compound  symmetry  theory  interband ε2 (1.5 eV)
Pd8SbTe2  C2/m  ML-r²SCAN  23
Mg3AuMn  Fmmm  ML-r²SCAN  29
tetragonal Sc<sub>2</sub>HfYO  #123  ML-r²SCAN  20
orthorhombic Y<sub>3</sub>Ga<sub>2</sub>  #65  ML-r²SCAN  24
hexagonal Hf<sub>2</sub>B<sub>3</sub>C<sub>4</sub>  #194  ML-r²SCAN  5.5
orthorhombic Zr<sub>2</sub>AgAl<sub>5</sub>  #65  ML-r²SCAN  21
tetragonal La<sub>5</sub>Au<sub>4</sub>Ga  #123  ML-r²SCAN  22
tetragonal B<sub>6</sub>ZnN<sub>2</sub>  #139  ML-r2SCAN+rVV10  7
tetragonal Sc<sub>5</sub>F<sub>4</sub>Li  #123  ML-r²SCAN  13
Mg3AuCu  C2/m  ML-r²SCAN  22
orthorhombic HfCrCo  #74  ML-r²SCAN  34
orthorhombic Ti<sub>5</sub>Pb<sub>2</sub>As<sub>2</sub>  #64  ML-r²SCAN  23
Ba6La2Mg2N2F3  P4/nmm  ML-r2SCAN+rVV10  8
cubic Co<sub>3</sub>Sb  #221  ML-r²SCAN  29
hexagonal Si<sub>5</sub>AsPt<sub>4</sub>W<sub>2</sub>  #194  ML-r²SCAN  20
Ca2Sc24Al6GaCu6  R-3m  ML-r²SCAN  25
rhombohedral TiAl<sub>2</sub>MoO<sub>4</sub>  #166  ML-r²SCAN  9
monoclinic Mn<sub>3</sub>Nb<sub>2</sub>CoMo<sub>16</sub>W<sub>4</sub>  #12  ML-r²SCAN  41
Sr2Rh4InSn3  P-4m2  ML-r²SCAN  19
rhombohedral BaSrCuGa  #160  ML-r2SCAN+rVV10  17
tetragonal MgCo<sub>2</sub>Rh<sub>9</sub>  #123  ML-r²SCAN  49
orthorhombic LaAu<sub>2</sub>Zn<sub>5</sub>  #26  ML-r²SCAN  29
monoclinic ordered YTe<sub>0.2</sub>Se<sub>0.8</sub>  #11  ML-r²SCAN  6
triclinic Sr<sub>12</sub>Zn<sub>8</sub>Co<sub>21</sub>Cu<sub>7</sub>  #1  ML-r²SCAN  21
orthorhombic Ta<sub>3</sub>CrRuAu  #65  ML-r²SCAN  33
monoclinic Ba<sub>2</sub>IrSn  #11  ML-r²SCAN  15
tetragonal CaRuPCl  #129  ML-r²SCAN  5.5
orthorhombic Au<sub>5</sub>Ag  #65  ML-r²SCAN  1.4
Pd6BiSn  Pmma  ML-r²SCAN  31
hexagonal Y<sub>3</sub>PtAg<sub>3</sub>Sn<sub>2</sub>  #189  ML-r²SCAN  19
tetragonal BaPdIn<sub>3</sub>  #107  ML-r²SCAN  25
monoclinic Zr<sub>10</sub>RhSb<sub>5</sub>  #3  ML-r²SCAN  26